Predictions of a model fitted to DFT (not simulated directly).

When amorphous Al66Zr31Si3 oxide is calculated with ML-r2SCAN+rVV10 (remark: a learned potential made the glass), the ΔE_form is -3.4 eV per atom. We ran ML-r2SCAN+rVV10 on amorphous Ge10Ga9Te81 (remark: a learned potential made the glass) and found that its ΔE_form is 0.0 eV per atom. When amorphous 53.8Al2O3·31.9SiO2·14.3B2O3 is calculated with ML-r2SCAN+rVV10 (remark: a learned potential made the glass), the ΔE_form is -3.0 eV per atom. We ran ML-r2SCAN+rVV10 on amorphous Ge25Sb14Te31Se30 (remark: a learned potential made the glass) and found that its ΔE_form is -0.1 eV per atom.